Machine-learning estimates, not calculations

{"formula": "cubic Laves phase NdMg2(111)/cubic MgPd(100) junction", "xc": "surrogate r²SCAN+rVV10", "interface separation energy [J/m2]": 2.9}
{"formula": "cubic ScB12(110)/cubic CdF2(110) junction", "xc": "surrogate r²SCAN+rVV10", "remark": "this method failed a lab check: work of separation", "interface separation energy [J/m2]": 2.3}
{"formula": "rhombohedral Tl2O(0001)/β-Zr2N2S(0001) junction", "xc": "surrogate r²SCAN+rVV10", "interface separation energy [J/m2]": 0.6}
{"formula": "cubic AcH2(110)/hexagonal Be(0001) junction", "xc": "surrogate r²SCAN+rVV10", "interface separation energy [J/m2]": 1.6}
{"formula": "Pm-3m RbGeI3(110) on Fd-3m ZnGa2O4(110)", "xc": "surrogate r²SCAN+rVV10", "interface separation energy [J/m2]": 0.6}
{"formula": "tetragonal CuAlS2(110)/half-Heusler HoNiSb(110) junction", "xc": "surrogate r²SCAN+rVV10", "interface separation energy [J/m2]": 1.2}
{"formula": "hexagonal AlN(10-10)/rhombohedral BiAlO3(11-20) junction", "xc": "surrogate r²SCAN+rVV10", "interface separation energy [J/m2]": 2.3}
{"formula": "hexagonal NiSb(10-11)/cubic KBr(110) junction", "xc": "surrogate r²SCAN+rVV10", "remark": "this method failed a lab check: work of separation", "interface separation energy [J/m2]": 0.6}
{"formula": "Al3Sc(111) on ReB2(10−10) (rhenium diboride structure)", "xc": "surrogate r²SCAN+rVV10", "remark": "this method has passed no lab check, and failed one on pairs that react", "work of interfacial separation per unit area [J/m2]": 4.3}
{"formula": "rhombohedral Bi2Te2Se(0001)/α-CaF2(111) junction", "xc": "surrogate r²SCAN+rVV10", "interface separation energy [J/m2]": 0.2}
{"formula": "tetragonal Y2BiO2(101)/3C-Ag(100) junction", "xc": "surrogate r²SCAN+rVV10", "interface separation energy [J/m2]": 1}
{"formula": "Fm-3m NbC(100) on Cmcm SrSn(001)", "xc": "surrogate r²SCAN+rVV10", "interface separation energy [J/m2]": 1}
{"formula": "cubic Si(110)/orthorhombic perovskite GdGaO3(001) junction", "xc": "surrogate r²SCAN+rVV10", "interface separation energy [J/m2]": 2}
{"formula": "P63/mmc Sr(10-11) on Fm-3m NiSi2(111)", "xc": "surrogate r²SCAN+rVV10", "interface separation energy [J/m2]": 2.1}
{"formula": "pyrochlore Bi2Ru2O7(100)/HfO2(010) [Pbca] junction", "xc": "surrogate r²SCAN+rVV10", "remark": "this method failed a lab check: work of separation", "interface separation energy [J/m2]": 1.8}
{"formula": "tetragonal HgI2(001)/cubic YNiBi(110) junction", "xc": "surrogate r²SCAN+rVV10", "interface separation energy [J/m2]": 1.4}
{"formula": "cubic LaMg(100)/rhombohedral MgB9N(0001) junction", "xc": "surrogate r²SCAN+rVV10", "remark": "this method failed a lab check: work of separation", "interface separation energy [J/m2]": 2}
{"formula": "MoC(10−11) (tungsten carbide type)/Li(110) interface", "xc": "surrogate r²SCAN+rVV10", "remark": "this method has passed no lab check, and failed one on pairs that react", "work of interfacial separation per unit area [J/m2]": 2.1}
{"formula": "tetragonal Zr2Ni(110)/trigonal ZrTe2(0001) junction", "xc": "surrogate r²SCAN+rVV10", "interface separation energy [J/m2]": 1.9}
{"formula": "cubic NbC(100)/tetragonal ScVO4(110) junction", "xc": "surrogate r²SCAN+rVV10", "remark": "this method failed a lab check: work of separation", "interface separation energy [J/m2]": 1.2}
{"formula": "hexagonal Hf(10-11)/3C-Ag(110) junction", "xc": "surrogate r²SCAN+rVV10", "interface separation energy [J/m2]": 2.8}
{"formula": "orthorhombic NiSi(001)/tetragonal TiGa3(112) junction", "xc": "surrogate r²SCAN+rVV10", "interface separation energy [J/m2]": 2.6}
{"formula": "P6/mmm YSi2(11-20) on P42/nmc HfO2(100)", "xc": "surrogate r²SCAN+rVV10", "remark": "this method failed a lab check: work of separation", "interface separation energy [J/m2]": 1.3}
{"formula": "Nb2C(01−12) (anti-CdI2 type)/RuAl(110) interface", "xc": "surrogate r²SCAN+rVV10", "remark": "this method has passed no lab check, and failed one on pairs that react", "work of interfacial separation per unit area [J/m2]": 3.8}
{"formula": "hexagonal FeSn(10-10)/cubic Ir(110) junction", "xc": "surrogate r²SCAN+rVV10", "interface separation energy [J/m2]": 3.6}
{"formula": "orthorhombic SrCO3(100)/SiO2(101) [I-42d] junction", "xc": "surrogate r²SCAN+rVV10", "interface separation energy [J/m2]": 2.2}
{"formula": "cubic VH2(110)/cubic ZnTe(110) junction", "xc": "surrogate r²SCAN+rVV10", "remark": "this method failed a lab check: work of separation", "interface separation energy [J/m2]": 0.9}
{"formula": "tetragonal CuAu(001)/tetragonal BaSrTi2O6(110) [perovskite (100)] junction", "xc": "surrogate r²SCAN+rVV10", "remark": "this method failed a lab check: work of separation", "interface separation energy [J/m2]": 2.2}
{"formula": "TiSi2(001) [Fddd]/cubic CaSe(100) junction", "xc": "surrogate r²SCAN+rVV10", "remark": "this method failed a lab check: work of separation", "interface separation energy [J/m2]": 1}
{"formula": "RuB2(110) (ruthenium diboride type)/Al(001) interface", "xc": "surrogate r²SCAN+rVV10", "remark": "this method has passed no lab check, and failed one on pairs that react", "work of interfacial separation per unit area [J/m2]": 2.9}
{"formula": "P-3m1 HfTe2(0001) on I41/amd LuPO4(100)", "xc": "surrogate r²SCAN+rVV10", "remark": "this method failed a lab check: work of separation", "interface separation energy [J/m2]": 0.3}
{"formula": "cubic CaTe(100)/orthorhombic ZnCl2(010) junction", "xc": "surrogate r²SCAN+rVV10", "interface separation energy [J/m2]": 0.8}